Machine-learning estimates, not calculations

formula; method; remark; result
P42/mnm tin dioxide (110) deposited on Fm-3m lead telluride (110); ML-estimated r²SCAN+rVV10; -; ideal work of separation (W_sep) 0.98 J m-2
Fd-3m LaRu2 (100) deposited on P4/mmm iron platinum (001); ML-estimated r²SCAN+rVV10; -; ideal work of separation (W_sep) 4.21 J m-2
I4/mcm Zr2Ni (101) deposited on Pm-3m YPt3 (100); ML-estimated r²SCAN+rVV10; -; ideal work of separation (W_sep) 5.3 J m-2
Imm2 Cu2GeTe3(010) on I4/mmm Na2HgO2(110); ML-estimated r²SCAN+rVV10; this method failed a lab check: work of separation; ideal work of separation (W_sep) 0.39 J m-2
Fm-3m platinum (100) deposited on P63/mmc Nb2AlC (0001); ML-estimated r²SCAN+rVV10; -; ideal work of separation (W_sep) 6.79 J m-2
Fm-3m gold (111) deposited on I-42d silver gallium telluride (110); ML-estimated r²SCAN+rVV10; this method failed a lab check: work of separation; ideal work of separation (W_sep) 1.01 J m-2
P21/m Ir4Si5(001) on Fm-3m Be2C(111); ML-estimated r²SCAN+rVV10; this method failed a lab check: work of separation; ideal work of separation (W_sep) 1.79 J m-2
R-3m RbSmSe2(0001) on P-3m1 MgBr2(0001); ML-estimated r²SCAN+rVV10; -; ideal work of separation (W_sep) 0.21 J m-2
Pm-3m KTaO3(110) on P-4m2 HgCdTe2(100) [zincblende (110)]; ML-estimated r²SCAN+rVV10; -; ideal work of separation (W_sep) 0.47 J m-2
molybdenum (110)/4H-type silicon carbide (11−20); ML-estimated r²SCAN+rVV10; this method failed its lab check; separation work 4.11 J m-2
I4/m Nb4N5 (100) deposited on R-3m thallium bismuth telluride (01-12); ML-estimated r²SCAN+rVV10; this method failed a lab check: work of separation; ideal work of separation (W_sep) 0.97 J m-2
P6/mmm yttrium disilicide (11-20) deposited on Fm-3m thorium dioxide (111); ML-estimated r²SCAN+rVV10; this method failed a lab check: work of separation; ideal work of separation (W_sep) 1.25 J m-2
Fm-3m dysprosium dihydride (111) deposited on Cmce potassium peroxide (111); ML-estimated r²SCAN+rVV10; this method failed a lab check: work of separation; ideal work of separation (W_sep) 0.54 J m-2
Fm-3m hafnium dodecaboride (111) deposited on Pm-3m HfRu (111); ML-estimated r²SCAN+rVV10; -; ideal work of separation (W_sep) 5.49 J m-2
C2/m Sr2Ru3O10 (100) deposited on Pm-3m BaMoO3 (111); ML-estimated r²SCAN+rVV10; -; ideal work of separation (W_sep) 3.21 J m-2
P63/mmc Ti3Al(10-10) on P63/mmc V2AlC(0001); ML-estimated r²SCAN+rVV10; -; ideal work of separation (W_sep) 4.61 J m-2